The numbers that follow are not calculations or measurements: all are machine-learned estimates of what the specified method would give. Some random noise has been added.

For the complex formed when a single Pd interstitial joins a vacant site bordered by two As in substitutional positions in germanium (Ge), the sequential binding energy (energy with which the preformed neutral cluster holds one further neutral interstitial) at the estimated hybrid DFT (HSE06) level of theory is 3.12 eV.
The entry for an interstitial Pd atom attached to a vacancy with four Sb on neighbouring lattice sites in diamond cubic Si (Fd-3m) (remark: all defects neutral) records the estimated hybrid DFT (HSE06) stepwise interstitial binding energy as about 1.2 eV.
The estimated hybrid DFT (HSE06) number for the binding energy (positive if they attract) (between neutral defects) of a defect pair of the C interstitial and a substitutional Sb dopant in germanium is 1.1 eV.
In the case of a vacancy whose nearest neighbours include two Zn and one Al in α-Ge, the total neutral-cluster binding energy from estimated hybrid DFT (HSE06) is 2.6 eV.
The entry for the strontium-nickel pair (Sr_Ge–Ni_i) in Ge records the estimated hybrid DFT (HSE06) complex binding energy for neutral defects (> 0 is attractive) as 2.27 eV.
The interstitial binding energy (relative to the existing neutral cluster and a distant neutral interstitial, positive if bound) obtained with estimated hybrid DFT (HSE06) for the H_i defect attached to a cluster of two Sn substituted next to a vacancy in diamond cubic Si (Fd-3m) is 2.26 eV.
This section concerns the silver-gold pair (Ag_Ge–Au_i) in diamond-cubic germanium (No. 227), whose pair binding energy (isolated defects minus complex) for neutral pair from neutral constituents in estimated hybrid DFT (HSE06) is 1.2 eV.
For Zr on Si's site next to interstitial Pd in diamond cubic Si (Fd-3m), estimated hybrid DFT (HSE06) gives the binding energy (positive if they attract) (between neutral defects) as about 1.50 eV.
Using estimated hybrid DFT (HSE06), we find that the binding energy (neutral pair from neutral constituents, > 0 is attractive) for an interstitial Ni atom neighboring an interstitial Ni atom in elemental silicon (Si) is about 0.6 eV.
The estimated hybrid DFT (HSE06) result for the binding energy (neutral defects, energy released on pairing) of a Na–Se defect pair (Na_{i}–Se_{Ge}) in germanium is about 0.6 eV.
Evaluating the trap binding energy (last interstitial only, all species neutral, positive if trapped) for one Ta atom in an interstitial position bound to a cluster of three In substituted next to a vacancy in Si-I with estimated hybrid DFT (HSE06) gives about 1.2 eV.
The estimated hybrid DFT (HSE06) number for the pairing energy for neutral defects (> 0 is attractive) of the H interstitial adjacent to Mg at a substitutional site in diamond-cubic Ge (#227) is about 1.7 eV.
Estimated hybrid DFT (HSE06) | diamond cubic Si (Fd-3m) containing W at an interstitial site attached to a cluster of two Sn substituted next to a vacancy (remark: all defects neutral) | stepwise interstitial binding energy | about 2.5 eV
The estimated hybrid DFT (HSE06) prediction for the interstitial trapping energy (energy before capture minus energy after, neutral charge states throughout) of a dopant-vacancy complex of composition Be2V in α-Ge after capturing an extra Na atom between lattice sites is about 2.3 eV.
The table lists the estimated hybrid DFT (HSE06) binding energy (positive if they attract) (between neutral defects) for an As_{Ge}-N_{i} pair in diamond-cubic germanium (Fd-3m) as 1.1 eV.
